Surrogate-model predictions

* α-quartz SiO2 (P3221), Mg on Si's site next to P on O's site: ML-estimated HSE06 complex binding energy for total charge +3 8.09 eV
* alpha-Al2O3, complex of Si at an Al site and an extra, interstitial K atom: ML-estimated HSE06 reaction energy gain for Si_Al(-1) + K_i(-1) → Si_Al–K_i(-2) 2.37 eV
* 4H-SiC, substitutional Se on the C sublattice beside N substituting for Si: ML-predicted HSE06 reaction energy gain for N_Si(-1) + Se_C(0) → N_Si–Se_C(-1) 2.41 eV
* HfZrO4 (Pc), Mn_Zr-Be_i pair, an ordered alloy: surrogate HSE06 binding energy of the -1 complex 2.39 eV
* β-Ga2O3, Ti occupying one Ga site adjacent to the Sb-on-Ga substitution: estimated HSE06 binding energy of the neutral pair 0.02 eV
* monoclinic HfO2 (P21/c), nearest-neighbor pair of interstitial Fe and Ti in place of one Hf atom: surrogate HSE06 binding energy evaluated at the conduction band's bottom 0.1 eV